{"compound": "interface of InGaAs (25% In) with CdSSe (37.5% Se), coherently strained to (001)-oriented InP", "method": "ML-HSE06 + SOC", "remark": "this method failed a lab check", "Ec(CdS0.625Se0.375) - Ec(In0.25Ga0.75As) [eV]": 0.0}